Surrogate-model predictions

| Compound | Method | Remark | Work of separation [J/m²] |
|---|---|---|---|
| Cmce Ga(111) on P63/mmc Hf3Al3C5(0001) | surrogate r2SCAN+rVV10 | - | 2.2 |
| tungsten disulfide (0001) covered by TiRe(111) | surrogate r2SCAN+rVV10 | this method failed a lab check: work of separation | 1.55 |
| BaNb4O6(100) covered by SrTl(110) | surrogate r2SCAN+rVV10 | - | 1.84 |
| AgScO2(0001) covered by PrHg(110) | surrogate r2SCAN+rVV10 | this method failed a lab check: work of separation | 2.68 |
| P42/mnm MoO2(100) on Fm-3m Rh(111) | surrogate r2SCAN+rVV10 | - | 1.89 |
| Pm-3m FeNi3(110) on P63/mmc Zn(10-10) | surrogate r2SCAN+rVV10 | - | 3.47 |
| rhenium(10-11) covered by PdCu3(110) | surrogate r2SCAN+rVV10 | - | 4.19 |
| ferroelectric orthorhombic hafnium oxide (100) covered by MgCu2(100) | surrogate r2SCAN+rVV10 | this method failed a lab check: work of separation | 1.56 |
| potassium bromide (100) covered by Ba4As2O(001) | surrogate r2SCAN+rVV10 | - | 0.31 |
| P4/mmm NbRu(111) on P6322 Ni3N(11-21) | surrogate r2SCAN+rVV10 | - | 4.34 |
| Co2MnSi(111) covered by YZn(111) | surrogate r2SCAN+rVV10 | - | 3.68 |
| Ta4AlC3(0001) covered by platinum silicide (011) | surrogate r2SCAN+rVV10 | - | 3.68 |